Estimates, from a fitted model

# ML-estimated thermal conductivity [W/(m K)]; ML-estimated volume per atom [Å³ per atom]; ML-estimated Debye θ [K]; ML-estimated bulk modulus K [GPa]
MoS1.09Se0.91, 35.9 18.73 283 52
CaPr1.8Sm0.2Se4, 1.07 25.8 236 62
Gd2.98Pb0.02Fe5O12, 4.49 12.10 494 157
SiSe0.6S1.4, 4.67 25.6 196 14.9
Ga2TlLiSe4, 0.92 25.0 191 32.5
Hf2Li6As3F23, 1.09 12.66 297 33.2
NaGa2LiSe4, 2.17 24.3 214 35.7
Ag5KTe3, 0.210 26.1 137 36.1